Machine-learning estimates, not calculations

When the Zr_C–V_C complex carrying total charge 0 in 4H-SiC is calculated with surrogate r2SCAN, the migration barrier is 5.14 eV. When the La-on-Zr substitution adjacent to the W_Zr substitutional defect in HfZrO4 (space group Pc) (an ordered alloy) is calculated with estimated HSE06 (remark: shallow levels aren't counted), the transition level for +1/0 relative to the VBM is 3.31 eV. We ran surrogate HSE06 on W at a Hf site next to a Na_i interstitial in monoclinic HfO2 and found that its stabilization energy of the pair in W_Hf(-1) + Na_i(-1) → W_Hf–Na_i(-2) is 1.2 eV. We ran ML-HSE06 on a single P atom replacing N and the Hf_Al substitutional defect side by side in wurtzite AlN (remark: shallow levels aren't counted) and found that its ε(+3/+2) referenced to the valence band edge is 0.19 eV.